These calculated values have been blurred a little, so none is exact.

The value we adopt for the approximate HSE E_bind (n-type limit, EF = Ec, energy released on pairing) of the (V_{S}–Ta_{W}) defect complex in tungstenite (tungsten disulfide) (P6₃/mmc) is -0.58 eV.
In this work, the E_bind (n-type limit, EF = Ec, energy released on pairing) for the (Mg_{Zn}–Mg_{Zn}) defect complex in wurtzite zinc oxide (P6₃mc) at the approximate HSE level is -0.22 eV.
For a system consisting of Sb vacancy in zinc-blende GaSb (F-43m) (remark: v_Sb can rearrange into a lower defect; at or just beyond a band edge in HSE06), the approximate r²SCAN (3+/+) level relative to the valence band maximum is -0.1 eV.
The short answer is that the approximate r²SCAN dopant energy at the interface relative to that in bulk GaAs for Se in place of As or P at the interface of In0.5Ga0.5P on GaAs(001) (0.78×10¹⁴ per cm²) is about -0.2 eV.
The entry for the (V_{Ga}–Zn_{Ga}) defect complex in zinc blende gallium phosphide (remark: Zn_Ga–v_Ga can rearrange into a lower defect) records the approximate HSE (3-/4-) level relative to the valence band maximum as about 1.46 eV.
Based on approximate HSE, the metastable (-/2-) level's depth below the conduction band minimum for F_{O} in wurtzite beryllium oxide is estimated at about 0.13 eV.
In approximate r²SCAN, the (4+/3+) level relative to the valence band maximum associated with C_{O} in ordered Hf₀.₅Zr₀.₅O₂ (Pc, an ordered alloy) (remark: the host may rearrange around C_O(+4)) is about 1.8 eV.
The approximate r²SCAN 3D migration barrier for N interstitial migration in zinc blende ZnTe (neutral, unpaired electrons: 1) (remark: The search reached its limit of time before it had tried every likely hop, so a lower path is likelier than usual) is 1.17 eV.
Approximate PBE0 metastable (3+/2+) level relative to the valence band maximum for N_{O} in A-type lanthanum oxide (remark: the host may rearrange around N_O(+2); N_O(+3) may not be converged): 1.95 eV.
For a system consisting of Nb₆C₅ on top of germanium(111) (remark: this method failed its lab check), the approximate r2SCAN with HSE06 band edges barrier height ΦBn is 0.36 eV.
The approximate r²SCAN value of the (0/-) level relative to the valence band maximum for the (In_{Si}–Ge_{Si}) defect complex in c-silicon (remark: Ge_Si–In_Si(0) may not be converged) is about -0.3 eV.
For the copper interstitial defect at the interface formed by GaAs on the (110) face of germanium (1.46×10¹⁴ per cm²) (remark: another sort of site lies lower), the dopant energy at the interface relative to that in bulk GaAs at the approximate HSE level of theory is about -0.2 eV.
The predicted barrier height ΦBn for zirconium digermanide on top of Ga₂AsP(110) (remark: this method failed a lab check: a barrier's change between two contacts on one III–V crystal; this method failed a lab check: a barrier's change between two nitrides or other such compounds on Si or Ge), using approximate r2SCAN with HSE06 band edges, is about 0.52 eV.
